Estimates for ideal, clean interfaces

LiF(100) deposited on In2Si2O7(110) by ML-r²SCAN+rVV10 => ideal work of separation (W_sep) 0.7 J/m2
Y3TaO7(110) deposited on Bi2GeTe4(0001) by ML-r²SCAN+rVV10 => ideal work of separation (W_sep) 0.36 J/m2